Estimated by a model fitted to DFT

ML-estimated HSE06 gives Ti occupying one Si site adjacent to Mg occupying one Si site in zircon-type HfSiO4 (remark: shallow levels aren't counted) a -2/-3 level below the conduction band minimum of 1.59 eV.